Machine-learning estimates, not calculations

crystal, space group, system, functional, migration barrier [eV]
diamond-cubic silicon, Fd-3m, "diffusion of silicon-site platinum via silicon vacancies, charge state +1", surrogate r²SCAN, 1.42
tetragonal zirconia, P4_2/nmc, "diffusion of interstitial zinc, charge state +2", ML-estimated r²SCAN, 1.74